Predictions of a model fitted to DFT for possibly hypothetical materials.

We ran ML-r²SCAN on Y(IO3)3 (P21/c) and found that its atomic volume is 16 Å³/atom.

We ran ML-r2SCAN+rVV10 shifted to the HSE06 gap on PbCd3Cl8 (R-3m, rhombohedral) and found that its direct absorption onset at α = 1 μm⁻¹ is 4.9 eV.

When LaIrRhAl2 (P4/nmm, tetragonal) is calculated with ML-r²SCAN, the visible light transmittance of a 10 nm film is 21 %.

When ZrCuB2 (Pnma) is calculated with ML-r²SCAN, the bulk resistivity × electron mean free path is 19 ×10⁻¹⁶ Ω m².

We ran ML-r2SCAN+rVV10 shifted to the HSE06 gap on Ba2PI (R-3m) and found that its 589 nm absorption coefficient due to k-conserving transitions is 3 per μm.

We ran ML-r²SCAN on Ca2AmSbO6 (R-3) and found that its valence-band hole effective mass within the ab plane is 5 m_0.

When Ba2Sr4Al3Zn9Au12 (R-3, rhombohedral) is calculated with ML-r²SCAN, the bulk-to-shear modulus ratio is 3.3.

We ran ML-r2SCAN+rVV10 with HSE06 band edges on cubic PbTe (100) covered by hexagonal BN (0001), lattice match 2 and found that its conduction-band edge of the film above that of the substrate is 2.9 eV.